Predictions of a model fitted to DFT for possibly hypothetical materials (not simulated directly).

[ML-DFT-r2SCAN] Nd3Si2S8I [C2/c], at 300 K: κ_lat without phonon-isotope scattering = 0.93 W m-1 K-1
[ML-r2SCAN+rVV10] cubic SmCu₂Ge [Fm3̄m], (111) surface: surface formation energy = 1.27 J/m^2
[ML-r2SCAN+rVV10 with HSE06 band edges] YAlO₃(001)–Ce(001) interface: n-type SBH = 2.55 eV
[ML-r2SCAN with HSE06 band edges] Ge(110) contacted by BaGe₆ (remark: this method failed a lab check): n-type SBH = 0.71 eV
[ML-r2SCAN+rVV10] amorphous Al50Ni39Si11 oxide (remark: a learned potential made the glass): E-modulus = 125 GPa
[ML-DD-RSH-CAM with spin-orbit coupling] N2O5 [Pmmn]: predicted bandgap = 7.58 eV
[ML-r2SCAN+U] orthorhombic Sr₂GdCu₂GaO₇ [Ima2]: formation energy per atom = -2.41 eV/atom
[ML-DFT-r2SCAN] hexagonal PaP [P6₃/mmc]: bulk resistivity at room temperature = 27.2 μΩ·cm